Machine-learning estimates, not calculations

## alpha-aluminum oxide (space group R-3c, #167), chlorine interstitial neighboring an iron dopant on an aluminum site
surrogate HSE06 hybrid DFT results
remark: shallow levels aren't counted
(3−/2−) CTL above the VBM: 7.89 eV

## beta-gallium(III) oxide, phosphorus dopant on a gallium site neighboring a magnesium dopant on a gallium site
ML-HSE06 hybrid DFT results
remark: shallow levels aren't counted
(1−/1+) CTL above the VBM: 4.07 eV

## InGaZnO4 (IGZO) (space group P2/m, #10), lanthanum dopant on a gallium site neighboring an aluminum dopant on a gallium site, ordered arrangement of the alloy atoms
ML-estimated HSE06 hybrid DFT results
remark: shallow levels aren't counted
(0/1+) CTL above the VBM: 0.35 eV

## monoclinic hafnia, chromium interstitial neighboring a bromine dopant on an oxygen site
surrogate HSE06 hybrid DFT results
remark: shallow levels aren't counted
(1−/0) CTL above the VBM: 5.1 eV

## alpha-quartz SiO2 (space group P3221), Ag on Si's site next to B on Si's site
estimated HSE06 hybrid DFT results
remark: shallow levels aren't counted
(4−/3−) CTL above the VBM: 5.4 eV

## 4H-silicon carbide, potassium interstitial neighboring a fluorine dopant on a carbon site
ML-predicted HSE06 hybrid DFT results
remark: shallow levels aren't counted
(3+/4+) CTL above the VBM: 0.36 eV

## ZnO (zinc oxide), beryllium interstitial neighboring a zinc vacancy
surrogate HSE06 hybrid DFT results
remark: shallow levels aren't counted
(0/1+) CTL above the VBM: 0.16 eV